Machine-learning estimates for real and hypothetical materials

According to ML-r²SCAN, quasi-harmonic to first order, B4 Cu4 Ga1 S4 Se3 in I4mm has an average linear CTE at room temperature (r2SCAN) of 10.2 10⁻⁶/K.
At the ML-r²SCAN, quasi-harmonic to first order level, SrRhSn2 in Cmcm shows an average linear CTE at room temperature (r2SCAN) of 14.0 10⁻⁶/K.
According to ML-r²SCAN, quasi-harmonic to first order, CaZr3Ge2Pd5Pt4 in Cmm2 has an average linear CTE at room temperature (r2SCAN) of 10.5 10⁻⁶/K.
According to ML-r2SCAN meta-GGA, O4 Ra2 Si1 in Pnma has an average linear thermal expansivity at room temperature of 14.7 10⁻⁶/K.